These calculated values have been blurred a little, so none is exact

{"formula": "2H-MoS2", "sg": "P63/mmc", "case": "Cl on S's site next to Cl on S's site", "xc": "approximate HSE06 hybrid DFT", "binding energy (positive if they attract) (Fermi level at mid-gap) [eV]": 0.57}
{"formula": "ordered Hf0.5Zr0.5O2", "sg": "#7", "case": "(Sr_Hf–V_O) defect complex, an ordered alloy", "xc": "approximate HSE06 hybrid DFT", "binding energy (positive if they attract) (Sr_Hf(-2) + v_O(0) → Sr_Hf–v_O(-2)) [eV]": 0.38}
{"formula": "alpha-quartz SiO2", "sg": "P3221", "case": "Hf on Si's site next to a vacancy of O", "xc": "approximate HSE06 hybrid DFT", "remark": "at or just beyond a band edge in HSE06", "transition level above valence band (-1/-2) [eV]": 7.84}
{"formula": "baddeleyite-type hafnium oxide", "case": "(Sr_Hf–H_i) defect complex", "xc": "approximate HSE06 hybrid DFT", "remark": "the host may rearrange around Sr_Hf–H_i(+2); a lower state of Sr_Hf–H_i(+2) may be missing; the host may rearrange around Sr_Hf–H_i(+1)", "transition level above valence band (+2/+1) [eV]": 0.67}
{"formula": "monoclinic zirconia", "case": "(Sc_Zr–Sc_Zr) defect complex", "xc": "approximate HSE06 hybrid DFT", "binding energy (positive if they attract) (Sc_Zr(0) + Sc_Zr(0) → Sc_Zr–Sc_Zr(0)) [eV]": 1.22}
{"formula": "beta-gallium oxide", "sg": "#12", "case": "(V_Ga–V_O) defect complex", "xc": "approximate HSE06 hybrid DFT", "remark": "v_Ga–v_O can rearrange into a lower defect; v_Ga can rearrange into a lower defect", "binding energy (positive if they attract) (v_Ga(-3) + v_O(+2) → v_Ga–v_O(-1)) [eV]": 3.65}
{"formula": "α-alumina", "sg": "#167", "case": "(Ge_Al–La_Al) defect complex", "xc": "approximate HSE06 hybrid DFT", "transition level above valence band (+3/+2) [eV]": -0.18}
{"formula": "4H-silicon carbide", "case": "(C_Si–Ti_Si) defect complex", "xc": "approximate HSE06 hybrid DFT", "binding energy (positive if they attract) (between neutral defects) [eV]": 0.35}
{"formula": "bixbyite indium oxide", "case": "(Mo_In–V_In) defect complex", "xc": "approximate HSE06 hybrid DFT", "binding energy (positive if they attract) (Mo_In(+1) + v_In(-1) → Mo_In–v_In(0)) [eV]": 3.77}
{"formula": "GaN (gallium nitride)", "case": "(As_N–F_N) defect complex", "xc": "approximate HSE06 hybrid DFT", "binding energy (positive if they attract) (Fermi level at mid-gap) [eV]": 0.44}
{"formula": "diamond cubic Si", "sg": "Fd-3m", "case": "Pt on Si's site next to Te on Si's site", "xc": "approximate HSE06 hybrid DFT", "binding energy (positive if they attract) (between neutral defects) [eV]": 1.34}
{"formula": "rutile (titanium dioxide)", "case": "(Ga_Ti–Mg_Ti) defect complex", "xc": "approximate HSE06 hybrid DFT", "remark": "sensitive to the host's soft mode; Ga_Ti–Mg_Ti(0) may not be converged", "transition level below conduction band (0/-3) [eV]": 3.01}
{"formula": "quartz-type germanium dioxide", "case": "(Y_Ge–Y_Ge) defect complex", "xc": "approximate HSE06 hybrid DFT", "remark": "Y_Ge–Y_Ge(-2) has rearranged away from the named sites; Y_Ge can rearrange into a lower defect", "binding energy (positive if they attract) (Y_Ge(-1) + Y_Ge(-1) → Y_Ge–Y_Ge(-2)) [eV]": 0.34}
{"formula": "wurtzite AlN", "sg": "P63mc", "case": "Hf on Al's site next to Zn on Al's site", "xc": "approximate HSE06 hybrid DFT", "binding energy (positive if they attract) (Fermi level at mid-gap) [eV]": 1.04}
{"formula": "MgO", "sg": "Fm-3m", "case": "Co migration by the interstitial mechanism, rock-salt, charge 0, unpaired electrons: 1", "xc": "approximate r2SCAN meta-GGA", "migration barrier (in all three dimensions) [eV]": 0.11}
{"formula": "diamond-cubic Ge", "sg": "Fd-3m", "case": "P on Ge's site next to interstitial O", "xc": "approximate HSE06 hybrid DFT", "binding energy (positive if they attract) (P_Ge(+1) + O_i(0) → P_Ge–O_i(+1)) [eV]": 0.58}